formula  space group  system  theory  remark  result
BaPt<sub>4</sub>CuSn<sub>2</sub>  #12  -  ML-r2SCAN meta-GGA  -  estimated E<sub>g</sub> 0.00 eV
ordered InTe<sub>0.5</sub>S<sub>2.5</sub>  #82  temperature: 300  ML-r2SCAN+rVV10  -  isotopically pure average lattice thermal conductivity at room temperature (r2SCAN, BTE) 1.20 W/(m K)
NaScSnO<sub>4</sub>  #4  -  ML-r2SCAN+U  -  shear modulus 63 GPa
Ac<sub>12</sub>Ti<sub>19</sub>As<sub>3</sub>Se<sub>21</sub>  #87  -  ML-r2SCAN meta-GGA  -  estimated E<sub>g</sub> 0.00 eV
amorphous Si69Lu17Te8Al6 oxide  -  -  ML-r2SCAN with HSE06's shift  a learned potential made the glass; this method failed a lab check  estimated Tauc gap 5.13 eV
Rb<sub>2</sub>NpI<sub>2</sub>Br<sub>4</sub>  #4  -  ML-r2SCAN+U  -  E<sub>f</sub> -1.72 eV/atom
Ca<sub>2</sub>Au<sub>3</sub>Al  #69  -  ML-r2SCAN meta-GGA  -  estimated E<sub>g</sub> 0.00 eV
Sr<sub>3</sub>In<sub>3</sub>Ga<sub>5</sub>S<sub>16</sub>  #122  -  ML-r2SCAN+rVV10  -  electron effective mass 1.13 m_e
Ga<sub>2</sub>Al<sub>4</sub>O<sub>9</sub>  #165  -  ML-r2SCAN meta-GGA  -  static dielectric constant 11.2
Zr3TiO8  I-42m  Eu on Zr's site  ML-r2SCAN with HSE06 band edges  further charges may be stable  (0/−1) charge transition level above the VBM 1.57 eV
amorphous Ta72Mg28 oxynitride with 25% N  -  -  ML-r2SCAN+rVV10  a learned potential made the glass  tensile modulus 122 GPa
TaNb3N4  P-6m2  (30-31) surface  ML-r2SCAN meta-GGA  -  surface energy per unit area 2.99 J m-2
La2W3O12  F-43m  -  ML-r2SCAN meta-GGA  without LO-TO splitting  top zone-centre optical mode 1009 cm⁻¹
monolayer WSi2N4 on Au(110)  -  -  ML-r2SCAN+rVV10  -  energy per unit area to separate the interface into unrelaxed slabs 0.51 J m-2
InGaAs (50% In)/Hg<sub>0.4375</sub>Cd<sub>0.125</sub>Mg<sub>0.4375</sub>S<sub>0.75</sub>Se<sub>0.25</sub> heterostructure, strained to InP (001)  -  -  ML-HSE06 + SOC  this method failed a lab check  valence band offset ΔE<sub>v</sub> (positive if lower in the second layer) 1.13 eV
SmCr2Si2C  P4/mmm  -  ML-r2SCAN meta-GGA  -  shear modulus 110 GPa
ordered Mg<sub>0.5</sub>Zn<sub>0.5</sub>F<sub>2</sub>  #65  -  ML-r2SCAN+rVV10  -  isotopically pure average lattice thermal conductivity at room temperature (r2SCAN, BTE) 12.3 W/(m K)
LiHoS<sub>2</sub>  #166  for T = 300 K  ML-r2SCAN meta-GGA  -  lattice thermal conductivity without isotope scattering 2.82 W/(m K)
CuAg<sub>9</sub>  #47  copper–silver anti-site defect pair, charge: 0  ML-r2SCAN meta-GGA  -  total energy change on exchanging the positions of two nearby atoms -0.03 eV
Hg<sub>8</sub>Cd<sub>3</sub>WTe<sub>8</sub>Se<sub>4</sub>  #5  -  ML-r2SCAN meta-GGA  -  shear modulus 11.3 GPa
Sr<sub>2</sub>Ga<sub>2</sub>O<sub>5</sub>  #69  -  ML-HSE06 hybrid DFT  -  estimated E<sub>g</sub> 3.55 eV
AgMg(110)/BaO(110) (rock salt structure)  -  -  ML-r2SCAN+rVV10  this method failed a lab check  interfacial work of separation 1.13 J m-2
Y2Pt5Cu5  Pmmm  Cu and Pt on each other's sites, charge: 0  ML-r2SCAN meta-GGA  -  total energy change on exchanging the positions of two nearby atoms 0.25 eV
KOCl  #129  -  ML-r2SCAN meta-GGA  -  shear modulus 8.1 GPa